Neural-network predictions for known or invented materials (not calculations):

With ML-DD-RSH-CAM, we obtain for interstitial hydrogen in orthorhombic WMoS4 (Cmm2) (remark: further charges may be stable) a (0/-) CTL above the VBM of 1.25 eV. Calculations on Ba2SZn2 (C2/m) with ML-DFT-r2SCAN yield an incompressibility of 29.3 GPa. With ML-r²SCAN+rVV10 with HSE06 band edges, we obtain for trigonal Ti3O(10-10)/cubic C(110), coincidence cell 3 (remark: this method failed a lab check) an electron barrier height of 4.27 eV. Calculations on a (100) slab of monoclinic LiPaN2 (P2/m) with ML-DFT-r2SCAN yield a γ_surf of 0.79 J/m^2. Calculations on glassy Si-La-Ti-O-N (cation ratio Si:La:Ti = 67:27:6, N/(N+O) = 0.4) with an ML model of a learned potential yield a mass per unit volume of 3.97 g/cm3. Calculations on the (11-20) surface of Ta4MoS8 (P63/mmc) with ML-r²SCAN+rVV10 yield a workfunction of 4.80 eV. Calculations on a solid solution of manganese in platinum at a temperature of 450 K with ML-DFT-r2SCAN yield a Gibbs free energy of grain boundary segregation of 0.08 eV. With ML-r²SCAN+rVV10 with HSE06 band edges, we obtain for CrB-type NiB(111)/orthorhombic NdRhO3(001) (remark: this method failed a lab check; 4f levels left out) an electron barrier height of 0.97 eV.